Estimates, from a fitted model

# ML-estimated band gap E_g [eV]; ML-estimated highest phonon frequency [cm⁻¹]; ML-estimated thermal conductivity [W/(cm K)]; ML-estimated Debye temperature [K]
Cu<sub>0.42</sub>Bi<sub>2</sub>Se<sub>2.94</sub>S<sub>0.06</sub> = 0.63, 200, 0.0064, 160
MnSO = 2.40, 700, 0.0335, 380
BaHgSiSe4 (Ama2) = 2.73, 440, 0.0052, 173
Cs2Rb4Ta2Tl2S9 = 2.78, 420, 0.00498, 135
AgGa3As2Se2 = 1.17, 280, 0.0194, 261
KAlS<sub>2</sub> = 4.48, 500, 0.0234, 262
BaCeRbS3 = 2.59, 270, 0.0120, 219
Ni(CP)<sub>2</sub> = 0.97, 1400, 0.144, 422
BiRu<sub>2</sub>SBr<sub>7</sub> = 1.13, 380, 0.0074, 142
MnSe<sub>0.2</sub>Te<sub>0.8</sub> = 1.90, 220, 0.0186, 182
Mo<sub>0.79</sub>W<sub>0.21</sub>S<sub>2</sub> = 1.97, 470, 0.71, 301
AsO11Rb3Sb2 (Cc) = 3.69, 920, 0.0128, 289
Hg<sub>9</sub>Bi<sub>3</sub>S<sub>5</sub>NO<sub>29</sub> = 3.24, 1300, 0.0085, 208
In7P8Ga0.77B0.23 (F-43m) = 1.47, 430, 0.095, 315
NdBe2CuTe4 = 0.93, 390, 0.0167, 235
Ba<sub>0.1</sub>Sr<sub>0.9</sub>PbO<sub>3</sub> = 1.84, 610, 0.0154, 352